The numbers that follow are not calculations or measurements: all are machine-learned estimates of what the specified method would give. Some random noise has been added.

ML-HSE06 puts the defect binding energy (pair and separate parts all uncharged, positive means bound) for Te occupying one Si site next to substitutional Se on the Si site in silicon at about 1.6 eV.
According to ML-HSE06, the defect-pair binding energy (all species neutral, positive for attraction) for the centre in silicon resulting from the capture of an interstitial Ta atom by a vacancy equals 3.2 eV.
Applied to substitutional S as a nearest neighbour of interstitial Ag in germanium, ML-HSE06 gives the pair stabilization energy (energy saved by combining two neutral defects into a neutral complex) as 1.39 eV.
We report the ML-HSE06 total complex binding energy (summed formation energies of the neutral constituents minus that of the neutral cluster) for a complex of one vacancy and one Te and three Si on adjoining lattice sites in Ge as 2.75 eV.
